These calculated values have been blurred a little, so none is exact

approximate HSE06 gives substitutional S on the O site immediately neighbouring an interstitial Li atom in monoclinic HfO2 in P21/c (remark: S_O–Li_i(+7) may not be converged; S_O–Li_i(+5) may not be converged; the host may rearrange around S_O–Li_i(+7); a level of S_O–Li_i may be missing) a E(+7/+5) − E_VBM of 0.34 eV.